Crystal, Method, Remark, Young's modulus E [GPa]
a-B-Zn-Ti-O (cation ratio B:Zn:Ti = 63:30:7), ML-r2SCAN+rVV10, a learned potential made the glass, 61
amorphous Si56B44 at 2.391 g/cm³, ML-r2SCAN+rVV10, a learned potential made the glass, 155
a-Ta-Al-Si-Zr-O (cation ratio Ta:Al:Si:Zr = 37:23:21:19), ML-r2SCAN+rVV10, a learned potential made the glass, 95
amorphous Si64C20H11O5 at 1.943 g/cm³, ML-r2SCAN+rVV10, a learned potential made the glass, 79